These calculated values have been blurred a little, so none is exact.

For reference, the approximate r2SCAN with HSE06 band edges φBn for Er3Si5 on Si(001), with segregated Sb (remark: this method failed its lab check; 4f levels left out) is about 0.31 eV.
System: Ir (001) deposited on SnO2 (101) (rutile type); functional: approximate r2SCAN+rVV10 with HSE06 band edges; φBn: about 0.5 eV.
Approximate r2SCAN with HSE06 band edges φBn for WSi2 deposited on Si (111), with Se segregation (remark: this method failed its lab check): 0.5 eV.
What does approximate r2SCAN with HSE06 band edges give for the φBn of PtAl2 deposited on α-Ga2O3 (0001) (remark: this method failed its lab check)? 0.3 eV.
Approximate r2SCAN+rVV10 with HSE06 band edges φBn for orthorhombic Na2PtO2 (001) contacted by trigonal Co2AlSi2 (01-11) (remark: this method failed a lab check: a barrier's change between two metals on one substrate): about 0.86 eV.
We consider RhSn deposited on AlP (110) (remark: this method failed its lab check), for which the approximate r2SCAN with HSE06 band edges φBn is 1.07 eV.
If approximate r2SCAN+rVV10 with HSE06 band edges is used for Fddd TiGe2(111) on Cmcm SnSe(111) (remark: this method failed a lab check: a barrier's change between two metals on one substrate), the resulting φBn is 0.07 eV.
Turning to MoTe2 monolayer on a CuZn (110) electrode (remark: this method failed a lab check: a barrier's change between two contacts, against spectra), the approximate r2SCAN+rVV10 with HSE06 band edges φBn amounts to about 0.38 eV.
At the approximate r2SCAN+rVV10 with HSE06 band edges level, the φBn for Rh (001) deposited on ZrO2 (210) (polar orthorhombic hafnia structure) is about 2.51 eV.
Within approximate r2SCAN+rVV10 with HSE06 band edges, the φBn for C2/m TiO(001) on R-3c InF3(01-12) (remark: this method failed a lab check: a barrier's change between two metals on one substrate) comes to about -0.21 eV.
The approximate r2SCAN+rVV10 with HSE06 band edges φBn for 6H SiC (0001)B contacted by monoclinic TaSb2 (001) (remark: this method failed a lab check: a barrier's change between two metals on one substrate) is 1.46 eV.
